Estimated by a model fitted to DFT

At the ML-predicted HSE06 level, Na on Al's site next to Zn on Al's site in wurtzite AlN (remark: shallow levels aren't counted) shows a transition level above valence band (-2/-3) of 2.64 eV. According to estimated HSE06, a lanthanum atom occupying a gallium site next to a H_i interstitial in hexagonal GaN has an energy lowering upon pairing, La_Ga(0) + H_i(-1) → La_Ga–H_i(-1) of 0.46 eV. At the ML-r2SCAN level, the +2 state of substitutional N on the Si sublattice diffusing with a Si vacancy in SiC (3C) shows a kinetic barrier to long-range diffusion of 6.59 eV. According to ML-estimated HSE06, the S_O-Sr_Zr pair in monoclinic ZrO2 [P21/c] (remark: shallow levels aren't counted) has a E_C − ε(0/-2) of 2.75 eV.